Estimated by a model fitted to DFT

## cubic Nb3Ge(100) with a cubic PaIr3(100) overlayer
ML-predicted r²SCAN+rVV10 results
work of separation: 5.96 J/m²

## orthorhombic Bi2O2S(110) with an orthorhombic LaRh(010) overlayer
ML-predicted r²SCAN+rVV10 results
remark: this method failed a lab check: work of separation
work of separation: 1.82 J/m²

## TiSi2(010) (Cmcm) with a hexagonal C(0001) overlayer
ML-predicted r²SCAN+rVV10 results
work of separation: 0.82 J/m²

## tetragonal AuBr(001) with a tetragonal CdSnP2(110) overlayer
ML-predicted r²SCAN+rVV10 results
work of separation: 0.24 J/m²

## hexagonal ScAl3C3(0001) with a cubic PdGa(111) overlayer
ML-predicted r²SCAN+rVV10 results
remark: this method failed a lab check: work of separation
work of separation: 3.08 J/m²

## TaN(10-10) (P-62m) with a cubic ErMg(110) overlayer
ML-predicted r²SCAN+rVV10 results
work of separation: 3.95 J/m²

## hexagonal Mg(10-10) with a cubic CoSi(100) overlayer
ML-predicted r²SCAN+rVV10 results
work of separation: 2.21 J/m²

## cubic BN(111)B with a hexagonal Ti3AlC2(0001) overlayer
ML-predicted r²SCAN+rVV10 results
remark: this method failed a lab check: work of separation
work of separation: 3.97 J/m²

## R-3c TeO3(0001) on P212121 ZnO2H2(010)
ML-predicted r²SCAN+rVV10 results
work of separation: 1.59 J/m²

## Cmcm Sr2Ta2O7(010) on Fm-3m K2PtCl6(110)
ML-predicted r²SCAN+rVV10 results
work of separation: 0.3 J/m²

## P63/mmc InGaO3(10-12) on Fm-3m Mg2Ge(110)
ML-predicted r²SCAN+rVV10 results
work of separation: 1.81 J/m²

## Pnma PtSi(101) on R-3m KErTe2(10-14)
ML-predicted r²SCAN+rVV10 results
remark: this method failed a lab check: work of separation
work of separation: 1.03 J/m²

## Rh(111) on Ti-ended Ti2AlN(0001) (211 MAX structure)
ML-predicted r²SCAN+rVV10 results
remark: this method has passed no lab check, and failed one on pairs that react
work of separation: 6.34 J/m²

## cubic TaIr3(100) with a trigonal Ta2C(0001) overlayer
ML-predicted r²SCAN+rVV10 results
work of separation: 6.96 J/m²

## cubic CoSi2(110) with a cubic ZrIr3(100) overlayer
ML-predicted r²SCAN+rVV10 results
work of separation: 5.01 J/m²

## orthorhombic Ca3VN3(010) with a rhombohedral InF3(0001) overlayer
ML-predicted r²SCAN+rVV10 results
work of separation: 1.95 J/m²

## I4/mcm TiSb2(101) on P-3m1 Mg3Sb2(10-11)
ML-predicted r²SCAN+rVV10 results
remark: this method failed a lab check: work of separation
work of separation: 0.85 J/m²

## P63mc Ru7B3(10-10) on Im-3m W(110)
ML-predicted r²SCAN+rVV10 results
work of separation: 5.69 J/m²

## rhombohedral Th3N4(0001) with a cubic V3Sb(100) overlayer
ML-predicted r²SCAN+rVV10 results
remark: this method failed a lab check: work of separation
work of separation: 2.36 J/m²

## cubic Rh(110) with an orthorhombic Hf3AlN(001) overlayer
ML-predicted r²SCAN+rVV10 results
work of separation: 5.16 J/m²

## cubic Rb2Se(111) with a hexagonal SrAg5(0001) overlayer
ML-predicted r²SCAN+rVV10 results
remark: this method failed a lab check: work of separation
work of separation: 0.5 J/m²

## Pbcn W2C(010) on Pm-3m HoRh(110)
ML-predicted r²SCAN+rVV10 results
work of separation: 3.84 J/m²

## tetragonal AgGaSe2(101) with a cubic Co(110) overlayer
ML-predicted r²SCAN+rVV10 results
remark: this method failed a lab check: work of separation
work of separation: 2.22 J/m²

## P4/nmm TaMoN(001) on P-6m2 NbN(10-10)
ML-predicted r²SCAN+rVV10 results
work of separation: 1.59 J/m²